# Learned estimates of DFT results

ML-r2SCAN+rVV10 with HSE06 band edges run on Sr₄P₂O(101)/orthorhombic GeTe(100) stack finished: valence band offset of Sr₄P₂O with respect to GeTe = -0.5 eV
ML-r2SCAN+rVV10 with HSE06 band edges run on SiO₂(001) (P4₁2₁2)/NaF(100) stack finished: valence band offset of SiO₂ with respect to NaF = 0.2 eV
ML-r2SCAN+rVV10 with HSE06 band edges run on BaSe(100)/Ba₃As₂O₈(0001) stack finished: valence band offset of BaSe with respect to Ba₃As₂O₈ = 2.6 eV
ML-r2SCAN+rVV10 with HSE06 band edges run on Pnma CaZrO3(001) on R-3m CuInO2(01-12) finished: valence band offset of CaZrO₃ with respect to CuInO₂ = -2.2 eV
ML-r2SCAN+rVV10 with HSE06 band edges run on LuN(100)/IrF₃(011̄2) stack finished: valence band offset of LuN with respect to IrF₃ = 1.0 eV
ML-r2SCAN+rVV10 with HSE06 band edges run on I4/mmm Ba4Sb2O(001) on C2221 BaNb2O6(001), fit 2 finished: valence band offset of Ba₄Sb₂O with respect to BaNb₂O₆ = 4.1 eV
ML-r2SCAN+rVV10 with HSE06 band edges run on KCl(100)/CuInSe₂(110) stack finished: valence band offset of KCl with respect to CuInSe₂ = -3.0 eV
ML-r2SCAN+rVV10 with HSE06 band edges run on P4/mmm TlAlF4(001) on I41/a CaWO4(001) finished: valence band offset of TlAlF₄ with respect to CaWO₄ = 1.6 eV